Neural-network predictions (not simulated directly):

1. Ir5Si3 (I4/mcm, no. 140): ML-DFT-r2SCAN average linear thermal expansion coefficient at 300 K 7.3 10⁻⁶/K
2. Mg2PdPt2Sc3 (I4mm, no. 107): ML-r2SCAN, quasi-harmonic to first order average linear CTE at 300 K (r2SCAN) 13.0 10⁻⁶/K
3. BaNiF4 (barium nickel fluoride) (P4/mmm, no. 123): ML-r2SCAN, quasi-harmonic to first order average linear CTE at 300 K (r2SCAN) 19.1 10⁻⁶/K
4. Nb3Co3S8O4 (P1): ML-r2SCAN+U average linear thermal expansion coefficient at 300 K 7.4 10⁻⁶/K
5. Ca6S5 (C2/m, no. 12): ML-DFT-r2SCAN average linear thermal expansion coefficient at 300 K 13.9 10⁻⁶/K
6. GeO8Zr3 (Immm, no. 71): ML-r2SCAN, quasi-harmonic to first order average linear CTE at 300 K (r2SCAN) 6.3 10⁻⁶/K
7. antiperovskite CSc3Tl: ML-r2SCAN, quasi-harmonic to first order average linear CTE at 300 K (r2SCAN) 8.3 10⁻⁶/K
8. Si3N4 (silicon nitride) (I-43d, no. 220): ML-r2SCAN, quasi-harmonic to first order average linear CTE at 300 K (r2SCAN) 1.6 10⁻⁶/K
9. BaGe4O9 (barium tetragermanate) (P-1, no. 2): ML-DFT-r2SCAN average linear thermal expansion coefficient at 300 K 6.2 10⁻⁶/K
10. C6O (R-3m): ML-r2SCAN, quasi-harmonic to first order average linear CTE at 300 K (r2SCAN) 3.6 10⁻⁶/K
11. CuGa2SbTe2 (I-4m2, no. 119): ML-r2SCAN, quasi-harmonic to first order average linear CTE at 300 K (r2SCAN) 8.4 10⁻⁶/K
12. BCa9Mg3N6P3 (Pna2_1, no. 33): ML-DFT-r2SCAN average linear thermal expansion coefficient at 300 K 11.2 10⁻⁶/K